{"compound": "monoclinic barium chromate(V) (Ba3Cr2O8)", "space_group": "Cc", "method": "ML-r2SCAN+U", "remark": "without LO-TO splitting", "highest optical phonon frequency at Γ [1/cm]": 869}
{"compound": "orthorhombic Ge21H28C7O10", "space_group": "Pnnm", "method": "ML-r²SCAN", "remark": "without LO-TO splitting", "highest optical phonon frequency at Γ [1/cm]": 2862}
{"compound": "tetragonal In2B4Se3S6", "space_group": "P-4", "method": "ML-r2SCAN+rVV10", "remark": "without LO-TO splitting", "highest optical phonon frequency at Γ [1/cm]": 733}
{"compound": "monoclinic Gd4Al2O9", "method": "ML-r²SCAN", "remark": "without LO-TO splitting", "highest optical phonon frequency at Γ [1/cm]": 886}
{"compound": "tetragonal AgMn2InTe4", "space_group": "I-42m", "method": "ML-r2SCAN+rVV10", "remark": "without LO-TO splitting", "highest optical phonon frequency at Γ [1/cm]": 194}
{"compound": "La7Tl7GeS16", "space_group": "R-3m", "method": "ML-r2SCAN+rVV10", "remark": "without LO-TO splitting", "highest optical phonon frequency at Γ [1/cm]": 299}
{"compound": "Rb2BaF4", "space_group": "I4/mmm", "method": "ML-r2SCAN+U", "remark": "without LO-TO splitting", "highest optical phonon frequency at Γ [1/cm]": 310}
{"compound": "cubic Ba2CoTaO6", "space_group": "Fm-3m", "method": "ML-r2SCAN+U", "remark": "without LO-TO splitting", "highest optical phonon frequency at Γ [1/cm]": 793}
{"compound": "trigonal Ca10La6RhO20", "space_group": "P-31m", "method": "ML-r2SCAN+rVV10", "remark": "without LO-TO splitting", "highest optical phonon frequency at Γ [1/cm]": 563}
{"compound": "trigonal YGaMoO6", "space_group": "P-31c", "method": "ML-r2SCAN+U", "remark": "without LO-TO splitting", "highest optical phonon frequency at Γ [1/cm]": 780}
{"compound": "rhombohedral Ca2Pd3Si", "space_group": "R-3m", "method": "ML-r²SCAN", "remark": "without LO-TO splitting", "highest optical phonon frequency at Γ [1/cm]": 292}
{"compound": "monoclinic K2Li4La4O9", "space_group": "C2/m", "method": "ML-HSE06", "remark": "without LO-TO splitting", "highest optical phonon frequency at Γ [1/cm]": 648}
{"compound": "orthorhombic Rb3Gd(CO3)3", "space_group": "Ama2", "method": "ML-r²SCAN", "remark": "without LO-TO splitting", "highest optical phonon frequency at Γ [1/cm]": 1570}
{"compound": "β-bismuth orthoniobate", "method": "ML-r²SCAN", "remark": "without LO-TO splitting", "highest optical phonon frequency at Γ [1/cm]": 854}
{"compound": "orthorhombic calcium thioaluminate (CaAl2S4)", "space_group": "Cccm", "method": "ML-r²SCAN", "remark": "without LO-TO splitting", "highest optical phonon frequency at Γ [1/cm]": 526}
{"compound": "triclinic Na5NpS2N4", "space_group": "P-1", "method": "ML-r²SCAN", "remark": "without LO-TO splitting", "highest optical phonon frequency at Γ [1/cm]": 1296}
{"compound": "triclinic Li11Nb8Ru4O36", "space_group": "P1", "method": "ML-r2SCANh", "remark": "without LO-TO splitting", "highest optical phonon frequency at Γ [1/cm]": 893}
{"compound": "monoclinic TlGa3S5", "space_group": "C2/m", "method": "ML-r²SCAN", "remark": "without LO-TO splitting", "highest optical phonon frequency at Γ [1/cm]": 417}
{"compound": "cubic Y4Lu6W10O35", "space_group": "Fd-3m", "method": "ML-r2SCAN+U", "remark": "without LO-TO splitting", "highest optical phonon frequency at Γ [1/cm]": 803}
{"compound": "hexagonal LiCaP", "space_group": "P63/mmc", "method": "ML-r²SCAN", "remark": "without LO-TO splitting", "highest optical phonon frequency at Γ [1/cm]": 437}
{"compound": "cubic LaAu2In", "space_group": "Fm-3m", "method": "ML-r²SCAN", "remark": "without LO-TO splitting", "highest optical phonon frequency at Γ [1/cm]": 125}
{"compound": "K6Na2Ag4SbAs3", "space_group": "P-1", "method": "ML-r2SCAN+rVV10", "remark": "without LO-TO splitting", "highest optical phonon frequency at Γ [1/cm]": 233}
{"compound": "cubic NiCuSb4S8", "space_group": "Pn-3", "method": "ML-r²SCAN", "remark": "without LO-TO splitting", "highest optical phonon frequency at Γ [1/cm]": 338}
{"compound": "monoclinic CaAg2SiSeS3", "space_group": "Cm", "method": "ML-r²SCAN", "remark": "without LO-TO splitting", "highest optical phonon frequency at Γ [1/cm]": 513}